# Approximate values from a learned model

Calculations on 27.7Al2O3·54TiO2·15.3Nb2O5·2.9Bi2O3 glass with ML-r2SCAN (remark: a learned potential made the glass) yield a zero-frequency dielectric constant of 19.2.

With ML-r2SCAN, we obtain for amorphous Hf50Ca35Ni15 oxide (remark: a learned potential made the glass) a zero-frequency dielectric constant of 16.3.